Machine-learning estimates, not calculations

cubic InP in F-43m, substitutional zirconium on the indium sublattice beside magnesium on the indium site; estimated HSE06; Fermi-level-dependent binding energy at the valence band's top: 0.28 eV
beta-Ga2O3, K_Ga-Ta_Ga pair; estimated HSE06; association energy for K_Ga(-1) + Ta_Ga(+2) → K_Ga–Ta_Ga(+1): 1.18 eV
anatase TiO2 in I41/amd, 1NN complex of Nb at a site normally held by Ti with the Ta-on-Ti substitution; surrogate HSE06; binding energy (Fermi level at mid-gap): -0.11 eV
GeO2 in P42/mnm, interstitial B diffusion, rutile, charge +1; ML-predicted r2SCAN; hopping barrier for long-range diffusion: 1.29 eV